{"compound": "ScHoV2", "space_group": "No. 225", "method": "ML-GGA-PBEsol", "remark": "4f moments left out", "largest atomic moment [μB]": 1.7}
{"compound": "CeMgZr3N6", "space_group": "No. 11", "method": "ML-r²SCAN", "largest atomic moment [μB]": 0.34}